Machine-learning estimates, not calculations

monoclinic HfO2, Ag_Hf-Na_Hf complex
functional: ML-HSE06
charge-neutral pair binding energy: 1.07 eV